Rough figures, taken from calculations and perturbed at random.

With the approximate r²SCAN functional, the three-dimensional migration energy for vacancy-mediated antimony diffusion on the silicon sublattice in diamond-cubic silicon (Fd-3m, 1- charge state) works out to 1.27 eV.
The conduction band discontinuity ΔEc (positive if higher in ZnS0.3125Te0.6875) obtained with approximate HSE06 + spin-orbit coupling for the interface of Zn0.25Mg0.75Se with ZnS0.3125Te0.6875 (substrate: InP(001)) is about -0.04 eV.
The three-dimensional migration energy that approximate r²SCAN assigns to Pd_i migration in zinc-blende indium phosphide (F-43m, neutral charge state) is about 0.91 eV.
Note on Fe_Ga or Fe_In at the In0.5Ga0.5P/GaAs(001) interface (at a coverage of 1.56 × 10¹⁴ atoms cm⁻²): energy with respect to the main interfacial site when replacing gallium in the first atomic layer of In0.5Ga0.5P with approximate HSE is 0.04 eV.
Estimated metastable (-7/-8) CTL below the CBM for a tantalum atom occupying a hafnium lattice site neighboring a nitrogen atom occupying an oxygen lattice site (Ta_Hf–N_O) in o-hafnium oxide (Pca2_1) (remark: some electrons of N_O–Ta_Hf(-8) may be the host's own; N_O–Ta_Hf(-8) may not be converged) (approximate HSE): 0.4 eV.
Approximate HSE predicts the binding energy for EF at midgap (isolated defects minus complex) for a phosphorus atom occupying a silicon lattice site neighboring a phosphorus atom occupying a germanium lattice site (P_Si–P_Ge) in zinc-blende SiGe (F-43m, alloy in an ordered configuration) (remark: P_Ge–P_Si can rearrange into a lower defect; P_Si(+1) can rearrange into a lower defect) to be about -0.63 eV.
Estimated change in electron Schottky barrier height for gallium replacing silicon at site 13, surrounded by 4 Ti, 2 Ge and 1 Si, in an amorphous Ti0.33(Si,Ge)0.67 film contacting Si0.5Ge0.5 (sample 4) (approximate HSE06 + spin-orbit coupling): about -0.13 eV.
In the approximate HSE description of Be on Ga's site next to Ge on Ga's site in wurtzite GaN (P63mc), the binding energy for neutral defects (isolated defects minus complex) is 3.1 eV.
Approximate HSE | a nitrogen atom occupying an oxygen lattice site neighboring a nitrogen atom occupying an oxygen lattice site (N_O–N_O) in cuprite (cuprous oxide) | (-1/-2) CTL above the VBM | 1.79 eV
If you need the impurity segregation energy (interface minus bulk GaAs) for C incorporated on the As sublattice at the Al0.25Ga0.75As-on-GaAs(001) interface (at a coverage of 1.56 × 10¹⁴ atoms cm⁻²), approximate r²SCAN gives -0.12 eV.
Based on approximate r²SCAN, the three-dimensional migration energy for P_i migration in wurtzite aluminum nitride (P6_3mc, 1- charge state) is estimated at about 1.43 eV.
Checked the approximate HSE binding energy for neutral defects (isolated defects minus complex) for the hydrogen interstitial neighboring the hydrogen interstitial (H_i–H_i) in carbon (C) (Fd-3m) and got about 2.73 eV.
Within approximate r2SCAN+rVV10 with HSE06 band edges, the valence band discontinuity ΔEv (positive if higher in SrCl2) for the SrCl2 (110) [Fm-3m]/SrN6 (011) [Fddd] heterojunction comes to about -1.1 eV.
Evaluating the binding energy for neutral defects (isolated defects minus complex) for the fluorine interstitial neighboring a tin atom occupying a hafnium lattice site (F_i–Sn_Hf) in baddeleyite-type hafnium oxide (remark: Sn_Hf–F_i can rearrange into a lower defect; the host may rearrange around F_i(0); F_i can rearrange into a lower defect) with approximate HSE gives -0.39 eV.
Approximate r2SCAN+rVV10 with HSE06 band edges | a bilayer with BiTeCl on top of WTe2 (remark: unreliable, as it has next to no gap) | conduction band discontinuity ΔEc (positive if higher in BiTeCl) | about -1.8 eV
For Fe_Ga or Fe_In at the In0.5Ga0.5P/GaAs(001) interface (at a coverage of 1.56 × 10¹⁴ atoms cm⁻²), approximate HSE gives the impurity transfer energy from bulk GaAs to bulk In0.5Ga0.5P as -0.13 eV.
